compound; space group; case; functional; remark; result
Rb₂InI₃; C2/c; -; ML-r²SCAN+rVV10; -; electron effective mass 0.69 m₀
Ba₃RhC₄; C2/m; -; ML-DFT (r2SCAN); -; room-temperature resistivity 60 uOhm cm
β-In0.25Ga1.75O3/β-Al1.25In0.25Ga0.5O3 on β-Al0.75In0.25GaO3(001); -; -; an ML model of a dielectric-dependent hybrid + spin-orbit coupling; this method failed a lab check; valence band step from the second layer to the first layer 0.23 eV
β-Al1.25In0.25Ga0.5O3/β-Al1.25Ga0.75O3 on β-AlGaO3(−201); -; -; an ML model of a dielectric-dependent hybrid + spin-orbit coupling; this method failed a lab check; valence band step from the second layer to the first layer 0.27 eV
Ta₁₃Mo₃; Amm2; -; ML-DFT (r2SCAN); -; heat of formation -0.06 eV/atom
niobium carbide (001) with a lead(111) overlayer; -; -; ML-r²SCAN+rVV10; this method failed a lab check; ideal work of separation 1.01 J/m²
SrZnCuSn (151) surface; Cmmm; -; ML-RPBE; -; DFT (RPBE) adsorption energy for H* -0.19 eV
FeIr deposited on zirconia; -; -; ML-DFT (r2SCAN); "a learned potential made the glass; this method failed a lab check"; effective gate work function φ_m,eff 4.61 eV
YWMnSi₂; I-4m2; -; ML-DFT (r2SCAN); -; predicted energy gap 0.00 eV
NaTbS2; R-3m; (10-11) surface, from the bulk band edges; ML-hybrid DFT (HSE06); 4f levels left out; valence band maximum below the vacuum level 5.73 eV
Pt₃CTe (11-1) surface; P2₁; -; ML-r²SCAN+rVV10; -; surface formation energy 0.91 J/m²
K₂MgSb₂O₈·2H₂O; P-1; -; ML-DFT (r2SCAN); -; bulk modulus K 50.6 GPa